| Formula | Functional | Valence band offset (film relative to the substrate) [eV] |
|---|---|---|
| I4/mmm Ba4Sb2O (001)/R-3c GaBO3 (10-11) | ML-r2SCAN+rVV10 with HSE06 band edges | 4.7 |